Learned estimates of DFT results for possibly hypothetical materials:

[ML-r²SCAN] Tb4BiSbP2 (P-6m2): avg. Im ε_inter for λ from 800 to 2500 nm = 12.9